Machine-learned estimates follow: all values approximate what the named method would give, and none is a calculation or measurement. Some random noise has been added.

In ML-predicted HSE06, the binding energy associated with a pair of adjacent defects in HfO2 (P21/c) comprising substitutional F on the O site and Li at an interstitial site (remark: all defects neutral) is about 0.3 eV.
The ML-predicted HSE06 prediction for the neutral binding energy (referenced to the two isolated neutral defects, positive if pairing is favoured) of interstitial Mo adjacent to As occupying one P site in zinc-blende InP is 0.2 eV.
The pair binding energy (energy of the isolated neutral defects minus that of the neutral pair) obtained with ML-predicted HSE06 for BN (F-43m) with H substituting for N sitting right next to one P atom in place of a host N atom is 1.35 eV.
For the pair dissociation energy (energy needed to split the neutral pair into isolated neutral defects) of the 1NN complex of the vanadium interstitial with a single In atom replacing Ti in SrTiO3 (I4/mcm), ML-predicted HSE06 yields 3.5 eV.
Using ML-predicted HSE06, we find that the defect binding energy (pair and separate parts all uncharged, positive means bound) for the first-neighbour pair formed by a single Ag interstitial and Si occupying one O site in θ-Al2O3 is 2.8 eV.
With ML-predicted HSE06, the pair binding energy (neutral charge states, negative if unbound) for a single Ru atom replacing Sr directly beside Mn at an interstitial site in SrTiO3 is 3.2 eV.
Method: ML-predicted HSE06; property: pair stabilization energy (energy saved by combining two neutral defects into a neutral complex); structure: an added Li atom on top of the layer and the Zr adatom in adjacent positions in the monolayer WSe2 lattice; value: 2.0 eV.
Next is the 1NN complex of a substitutional Na atom with the Au-on-C substitution in C, where ML-predicted HSE06 puts the binding energy (energy released when two neutral defects form a neutral pair) at about 6.23 eV.
The pair binding strength (energy by which the neutral pair lies below its separate neutral constituents) obtained with ML-predicted HSE06 for one La atom in place of a host B atom adjacent to interstitial Li in bulk hexagonal BN is 2.1 eV.
According to ML-predicted HSE06, the pair dissociation energy (energy needed to split the neutral pair into isolated neutral defects) for an interstitial Zn atom and an empty O lattice site on neighbouring sites in Cu2O equals 1.5 eV.
